Surrogate-model predictions

Crystal  Functional  Remark  Result
Im-3m Mo(100) on P2/c MgWO4(010)  ML-estimated r2SCAN+rVV10  this method failed a lab check: work of separation  work of separation per unit area 1.43 J/m^2
Sc(0001) in contact with C49-structured TiSi2(111)  ML-estimated r2SCAN+rVV10  this method has passed no lab check, and failed one on pairs that react  interface separation energy 3.44 J/m^2